Surrogate-model predictions

ML-r2SCAN+rVV10 gives rhombohedral TlBiS2(10-11) grown on tetragonal K2PtCl4(111) a work of separation (WoS) of 0.4 J m⁻².